Surrogate-model predictions for real and hypothetical materials (not first-principles results).

With ML-r2SCAN, we obtain for the cadmium tin telluride CdSnTe3 in No. 2 an average linear thermal expansion coefficient at 300 K of 13.4 ppm/K.

With ML-r²SCAN, quasi-harmonic to first order, we obtain for YSi2SbO8 in No. 11 an average linear CTE at 300 K (r2SCAN) of 3.6 ppm/K.

With ML-r²SCAN, quasi-harmonic to first order, we obtain for the Ti-Pt-Al compound Ti2PtAl3 in No. 65 an average linear CTE at 300 K (r2SCAN) of 9.4 ppm/K.

Calculations on the Y-Mg-Pd compound Y2MgPd2 in No. 65 with ML-r²SCAN, quasi-harmonic to first order yield an average linear CTE at 300 K (r2SCAN) of 13.7 ppm/K.